ML estimates for possibly hypothetical materials (not calculations)

## Fe2Ti18YBa2Si12 (#140)
ML-r²SCAN results
predicted band gap: 0.00 eV